# Learned estimates of DFT results for possibly hypothetical materials (not calculations)

formula; symmetry; theory; estimated band gap [eV]
triclinic Bi4ScGe4O14(AsO4); P-1, No. 2; ML-hybrid DFT (HSE06); 4.20